Learned estimates of DFT results (not calculations).

orthorhombic Zn4Pd3Rh (Pmmm), (010) surface by ML-r2SCAN -> workfunction 4.55 eV
rhombohedral VTi3O6 (R-3), (21-34) surface by ML-r2SCAN -> workfunction 3.40 eV